Predictions of a model fitted to DFT for real and hypothetical materials (not calculations).

RhFe2W (space group I-4m2, tetragonal) | ML-r²SCAN | ε2^inter(1.25 eV) 33.2
CsSb (space group P2_1/c, monoclinic) | ML-r²SCAN+rVV10 | bulk modulus divided by modulus of rigidity 2.57
LaCa4Te5 (space group R-3m, rhombohedral) | ML-r²SCAN+rVV10 | resistivity–mean free path product along the best axis 40.1 ×10⁻¹⁶ Ω m²
Y2Te4O11 (space group C2/c, monoclinic) | ML-r²SCAN | splitting of the top two valence bands 0.049 eV